# Predictions of a model fitted to DFT

Formula & Symmetry & System & Theory & Remark & Result \\
\hline
YScSe$_3$ & C2/m & scandium-site aluminum (AlSc), growth conditions giving the lowest defect formation energy & ML-r2SCAN+rVV10 with HSE06 band edges & further charges may be stable & formation energy with Fermi level in mid gap 0.49 eV \\
film of Fm$\bar{3}$m Al(111) on Cmcm Sr$_2$Ta$_2$O$_7$(010), coincidence cell 2 & - & - & ML-r2SCAN+rVV10 & this method failed a lab check & work of separation 0.73 J/m² \\
W(110) deposited on Ta-terminated Ta$_2$N(10$\bar{1}$1) (ε-Fe2N type) & - & - & ML-r2SCAN+rVV10 & this method failed a lab check & work of separation 5.20 J/m² \\
P-6m2 ZrTe(10-10) on Fddd Sc2Te3(001) & - & - & ML-r2SCAN+rVV10 with HSE06 band edges & this method failed a lab check & electron barrier 0.43 eV \\
OsCa deposited on amorphous Al$_2$O$_3$ & - & - & ML-DFT-r2SCAN & a learned potential made the glass; this method failed a lab check & effective work function 3.29 eV \\
Al$_{0.0625}$Ga$_{0.9375}$N/In$_{0.3125}$Al$_{0.6875}$N interface grown on GaN(0001) & - & - & ML-HSE06 with spin–orbit coupling & this method failed a lab check & electron barrier from the first layer into the second -0.28 eV \\
I4/mcm KN3(001) on F-43m BN(110) & - & - & ML-r2SCAN+rVV10 with HSE06 band edges & - & valence offset (film less substrate) 0.06 eV \\
PtIn$_2$/Si(111) contact, with Au segregated at the interface & - & - & ML-DFT-r2SCAN & - & interface energy 0.66 J/m² \\
BaSeO4 & Pnma & (001) surface & ML-DFT-r2SCAN & - & ionization energy 7.54 eV \\
Ag2ZnGeS4 & I-4 & Sb on S's site & ML-DFT-HSE06 & further charges may be stable & transition level above valence band (0/-1) 1.42 eV \\
LaAl2Ga3Pd9 & C2/m & - & ML-DFT-r2SCAN & - & formation energy -0.75 eV/atom \\
SrFe$_2$In$_2$(1 1 0) surface & P4/nmm & - & ML-r2SCAN+rVV10 & - & work function 3.63 eV \\
BiScO$_3$/SrSn$_{0.75}$Ti$_{0.25}$O$_3$ interface grown on CaHfO$_3$(001) & - & - & an ML model of a dielectric-dependent hybrid with spin–orbit coupling & this method failed a lab check & electron barrier from the first layer into the second 0.50 eV \\
Zn$_{0.375}$Mg$_{0.625}$S/In$_{0.3125}$Al$_{0.1875}$Ga$_{0.5}$As interface grown on GaAs(110) & - & - & ML-HSE06 with spin–orbit coupling & this method failed a lab check & hole barrier from the first layer into the second -2.22 eV \\
Cu(001) deposited on Mg$_2$SiO$_4$(100) (olivine type) & - & - & ML-r2SCAN+rVV10 with HSE06 band edges & - & electron barrier 3.30 eV \\
Ba2Nd3Po3Bi2 & P21/m & Nd migration by the interstitial mechanism, path: the easiest & ML-r2SCAN+rVV10 on a learned potential's paths & - & migration barrier 0.84 eV \\